crystal	symmetry	system	method	remark	result
MoBr₃ (2L)	-	-	ML-r2SCAN+rVV10	this method failed a lab check	energy per unit area required to separate the layers 0.212 J/m^2
Mo6GaSi	Pm-3	(111) surface	ML-DFT-r2SCAN	-	E_surf 3.03 J/m^2
B2 K3 O6 Y1 (110) surface	No. 58	from the bulk band edges	ML-DFT-HSE06	-	ionization energy 4.83 eV
C2 Co2 Ho1 Y1	No. 132	-	ML-DFT-r2SCAN	4f levels left out	estimated bandgap energy 0.00 eV
Ca2 Cu2 Mg1	No. 127	-	ML-DFT-r2SCAN	-	compression modulus 41.4 GPa
Cu2Si(P2O7)2	C2/c	-	ML-DFT-HSE06	-	electronic part of the relative permittivity (ε_el) 2.61
MgCd3S4	Cmcm	Cd migration by the vacancy mechanism, charge: 2, path: the easiest	ML-HSE06 on a learned potential's paths	-	E_mig 0.84 eV
BiCuP2S6	Pmn21	-	ML-DFT-r2SCAN	-	high-frequency dielectric constant ε_∞ (r2SCAN) 7.23